Estimates, from a fitted model

ML-estimated elastic constant C44 [GPa]
Rb2Pb2Ge2O7 | 19.5
NiClF | 14.3
Sr2Pt17 intermetallic | 77
Be0.93Zn0.07H2O2 | 24.7
ZrC0.658N0.282 | 174
HoCd12 [I4/mmm] | 26.3
Sn3.998Ge0.01P2.92 | 40.0
HoV0.02Ni1.98B2C | 63
Hf0.67Ti0.33Te2 | 16.1
rubidium silver bismuth bromide (Rb2AgBiBr6) | 7.7
Fe5Ge4P3O7 | 54
rubidium strontium fluoride (RbSrF3) | 16.3
copper germanide (Cu1.35Ge2.65) | 35.7
TaPd8Co2 intermetallic | 100
dysprosium sulfide (Dy9S2) | 32.1
Cs2Ti0.5Sn0.5Br6 | 6.7
Sr2MnGa0.96In0.04S5.5 | 23.4
hafnium iron bismuth oxide (HfFeBi2O6) | 48.9
SnIn intermetallic | 9.4
potassium calcium fluoride (KCaF3) | 20.5
YGa1.7Tl0.3 intermetallic | 54
Cu0.3Ag0.7 intermetallic | 53
manganese tetrafluoride (MnF4) [I4/mmm] | 16.6
GaNi2W intermetallic | 112